NaNi(SO₄)F (space group C2/c, no. 15) by ML-hybrid DFT (HSE06) → optical permittivity ε_opt 2.5
Al₄HfO₈ (space group C2/m, no. 12) by ML-hybrid DFT (HSE06) → optical permittivity ε_opt 3.0
Sn₂AuScO₆ (space group P3, no. 143) by ML-hybrid DFT (HSE06) → optical permittivity ε_opt 4.3
Cs₂CuTaSe₄ (space group Fddd, no. 70) by ML-DFT (r2SCAN) → optical dielectric constant calculated with r2SCAN 4.3
Mg₉CdHg₂Te₁₂ (space group P1, no. 1) by ML-hybrid DFT (HSE06) → optical permittivity ε_opt 5.9
Tb2Mg3S6 (space group Iba2) by ML-HSEsol → optical permittivity ε_opt 5.2
BeNbNF₄ (space group P4/nmm, no. 129) by ML-r²SCANh → optical permittivity ε_opt 2.9
Sr2Ge5N8 (space group Pmn21) by ML-DFT (r2SCAN) → optical dielectric constant calculated with r2SCAN 4.8
Nb₂Mo₂O₁₁ (space group P2₁2₁2, no. 18) by ML-hybrid DFT (HSE06) → optical permittivity ε_opt 4.6
Sm₃LuMg₈Sb₄O₂₄ (space group P2₁/m, no. 11) by ML-DFT (r2SCAN) → optical dielectric constant calculated with r2SCAN 3.7
Si₄SnGePt₂O₁₂ (space group Amm2, no. 38) by ML-DFT (r2SCAN) → optical dielectric constant calculated with r2SCAN 3.6
Ca₃Al₂As₄ (space group Pnnm, no. 58) by ML-r²SCAN and r²SCAN+rVV10 → optical permittivity ε_opt 9
Ba3B2Se6 (space group C2/m) by ML-r²SCAN and r²SCAN+rVV10 → optical permittivity ε_opt 4.9
KHf₂SbS₆ (space group P1̄, no. 2) by ML-r²SCAN and r²SCAN+rVV10 → optical permittivity ε_opt 6.3
YBiCr₂O₆ (space group Pmn2₁, no. 31) by ML-HSE06, on the structure from r²SCAN → high-frequency dielectric constant (HSE06) 5.6
K2Mo3Te4 (space group Pm-3m) by ML-hybrid DFT (HSE06) → optical permittivity ε_opt 9